Machine-learning estimates, not calculations

* Fm-3m Co2MnGa(110) on I-42d CuInSe2(110): ML-predicted r2SCAN+rVV10 (remark: this method failed a lab check: work of separation) work of separation 1.83 J/m2